Estimated by a model fitted to DFT

Compound; Functional; Remark; Work per unit area to separate the interface into two free surfaces [J/m2]
NbSe2(0001) (P63/mmc) grown on CsGeI3(11-20) (R3m); estimated r²SCAN+rVV10; this method failed a lab check: work of separation; 0.2
NdSe(100) (Fm-3m) grown on TiW(100) (Fd-3m) [bcc (100)]; estimated r²SCAN+rVV10; -; 1.9